Within ML-r2SCAN meta-GGA, the (001) face of FeAlSi2 (space group Cmce) is found to have a surface energy per unit area of 1.69 J/m2.
Within ML-r2SCAN meta-GGA, Sc6TeO12 (space group R-3) is found to have a low-frequency dielectric constant of 18.3.
Within ML-HSE06 hybrid DFT, the (10-1) face of Y2CuRuO6 (space group P2_1/c) (from the bulk band edges) is found to have a VBM depth below vacuum of 5.53 eV.
Within ML-r2SCAN meta-GGA, the (0001) face of VIr2Pt6 (space group P-31m) is found to have a DFT-r2SCAN adsorption energy of atomic hydrogen of -0.37 eV.
Na2CuAs (space group Cmcm) was studied in ML-r2SCAN meta-GGA, where its low-frequency dielectric constant equals 15.0.
Li replacing Ca (Li_Ca) in Ba2CaTeO6 (space group R-3) was studied in ML-r²SCAN with HSE06 band edges (remark: further charges may be stable), where its acceptor ionization energy (0/-1) equals 0.97 eV.
Within ML-r²SCAN+rVV10 with HSE06 band edges, the rhombohedral Ca2AsI(10-14)/tetragonal ZrO2(100) interface is found to have a valence band lineup (Ca2AsI measured from ZrO2) of 3.54 eV.
Within ML-RPBE, the (110) face of FePtAl2 (space group Fm-3m) is found to have a DFT-RPBE OH adsorption energy of -0.59 eV.
Within ML-r²SCAN+rVV10 with HSE06 band edges, monolayer PbI2 on ZrC(100) (remark: this method failed a lab check) is found to have an n-type Schottky barrier height of -0.33 eV.
Within ML-r²SCAN+rVV10, Sc3SiSe2 (space group C2/c) is found to have a bulk elastic modulus of 85 GPa.
Al3Cu3Si2Ni2 (space group I4/mmm) was studied in ML-r2SCAN meta-GGA, where its free-carrier plasma frequency equals 5.56 eV.
Mg replacing Pr (Mg_Pr) in Pr5Si2O8(SeO3)3F (space group P-1) (in the growth that favours it most) was studied in ML-r²SCAN with HSE06 band edges (remark: further charges may be stable), where its formation energy with the Fermi level at midgap equals 0.85 eV.
Within ML-r2SCAN meta-GGA, Ra2Cu3O5 (space group Cmmm) (at 300 K) is found to have a κL (isotopically pure) of 4.6 W m⁻¹ K⁻¹.
NdCu3Fe4O12 (space group Im-3) was studied in ML-r²SCAN+U (remark: without LO-TO splitting), where its highest optical phonon frequency at Γ equals 604 1/cm.
Within an ML model of a dielectric-dependent hybrid with spin–orbit coupling, BaHf0.5Ge0.5O3/AgTa0.25Sb0.75O3 (substrate: KNbO3(001)) (remark: this method failed a lab check) is found to have a valence band lineup (BaHf0.5Ge0.5O3 measured from AgTa0.25Sb0.75O3) of -0.73 eV.
Within ML-r²SCAN+rVV10, AgMg(110)/ZnF2(100) (remark: this method failed a lab check) is found to have an interfacial work of separation of 1.30 J/m2.